Machine-learning estimates for real and hypothetical materials (not simulated directly)

Li19Ge2 [P-3, No. 147], (10-10) surface by ML-DFT-r2SCAN -> workfunction 2.88 eV
Cmcm TiSi2(001) on P-3m1 ThCu2P2(0001) by ML-r²SCAN+rVV10 with HSE06 band edges (remark: this method failed a lab check) -> barrier height ΦBn -0.07 eV
germanium diselenide [R-3m, No. 166], (0001) surface, from the bulk band edges by ML-DFT-HSE06 -> ionization energy 6.19 eV
TmLa6S8 [Fm-3m, No. 225] by ML-DFT-r2SCAN -> electron-phonon resistivity at 300 K 28.3 uOhm cm
ω-hafnium, isolated Ba impurity by ML-DFT-r2SCAN -> dissolution energy from the elemental solute 3.09 eV
CuHg2AlSe4 [I-4], V on Cu's site by ML-r²SCAN+rVV10 with HSE06 band edges (remark: further charges may be stable) -> (+1/0) defect level above the top of the valence band 0.89 eV
CaHfO3/Ba0.5Sr0.5ZrO3 on Sr0.5Pb0.5ZrO3(001) by an ML model of a dielectric-dependent hybrid + SOC (remark: this method failed a lab check) -> VBO (CaHfO3 relative to Ba0.5Sr0.5ZrO3) 0.07 eV
orthorhombic SiSe2(110) covered by TiSi2(010) (Cmcm) by ML-r²SCAN+rVV10 (remark: this method failed a lab check) -> interfacial work of separation 0.82 J m⁻²
zinc hexafluorogermanate [P-31c, No. 163], paired Ge-on-Zn and Zn-on-Ge antisites, charge: 0 by ML-DFT-r2SCAN -> swap energy ΔE_swap for two nearby atoms 2.60 eV
Ni6Ge2B [P-62m, No. 189] by ML-DFT-PBEsol -> electron-phonon resistivity at 300 K 16.7 uOhm cm
trigonal Sm2O2S(01-11) on a tetragonal CuInSe2(110) substrate by ML-r²SCAN+rVV10 with HSE06 band edges (remark: 4f levels left out) -> VBO (Sm2O2S relative to CuInSe2) -1.35 eV
NbFeRbSe3 [P21/m, No. 11], La replacing Rb by ML-DFT-HSE06 (remark: further charges may be stable) -> (0/-1) defect level above the top of the valence band 0.89 eV
Pd4Ta5 [I4/m, No. 87] by ML-DFT-r2SCAN -> electron-phonon resistivity at 300 K 40.2 uOhm cm
In8PdY2 [P4/mmm, No. 123] by ML-DFT-r2SCAN -> shear modulus μ 29.4 GPa
Sc31LiP31I [P-1, No. 2] by ML-r²SCAN+rVV10 -> E_form -1.64 eV per atom
TiCu3TeSe2S [Cm, No. 8] by ML-HSE06+D3 -> predicted bandgap 0.00 eV
amorphous Ta74La26 oxide by ML-r²SCAN+rVV10 (remark: a learned potential made the glass) -> density ρ 7.42 g/cm3
Ta4Ca2BaO12 [Im-3m, No. 229], (211) surface by ML-DFT-r2SCAN -> E_surf 1.25 J m⁻²
C12H24MgO2 [P-1, No. 2] by ML-DFT-r2SCAN (remark: without LO-TO splitting) -> maximum zone-center phonon frequency (no LO-TO splitting) 3185 cm⁻¹
AgNa7F8 [I4/mmm, No. 139] by ML-r²SCAN+rVV10 -> effective mass of holes 4.6 m0
Ge0.5S0.25Si0.13Sb0.06Se0.06 glass by an ML model of a learned potential -> density ρ 3.90 g/cm3
Ag/3C-SiC(100) metal-semiconductor junction by ML-DFT-r2SCAN -> interface energy 1.86 J m⁻²
orthorhombic Ru5Si3(010) contact on B1 HoN(100) by ML-r²SCAN+rVV10 with HSE06 band edges (remark: this method failed a lab check; 4f levels left out) -> barrier height ΦBn -0.07 eV
Pb0.5Zr0.34Ta0.16O1.58 glass by ML-DFT-r2SCAN (remark: a learned potential made the glass) -> ε(0) 22.4
Ba3TiO6 [R3c, No. 161], O self-interstitial by ML-r²SCAN with HSE06 band edges (remark: further charges may be stable) -> (+1/0) defect level above the top of the valence band 0.72 eV
oP10-CrB4(001) covered by cubic ZnSe(110) by ML-r²SCAN+rVV10 (remark: this method failed a lab check) -> interfacial work of separation 1.34 J m⁻²
Al3Lu on amorphous ZrO2 by ML-DFT-r2SCAN (remark: a learned potential made the glass) -> ideal work of separation with unrelaxed surfaces 2.43 J m⁻²
InMo6Se8 [R-3] by ML-DFT-r2SCAN -> plasma energy ħω_p 1.38 eV
CrVF7 [P-1] by ML-DFT-HSE06 -> predicted bandgap 3.25 eV
Al4CaBaO8 [Ama2, No. 40] by ML-G0W0 with spin-orbit coupling -> predicted bandgap 7.40 eV
ReO3-type scandium fluoride, Co replacing Sc, Δμ at the growth limit of lowest defect ΔHf by ML-r²SCAN with HSE06 band edges (remark: further charges may be stable) -> formation energy with the Fermi level at midgap 0.24 eV
C28H36S2 [P-1, No. 2], at T = 300 K by ML-r²SCAN+rVV10 -> lattice contribution to thermal conductivity in the isotopically pure limit 1.66 W/(m·K)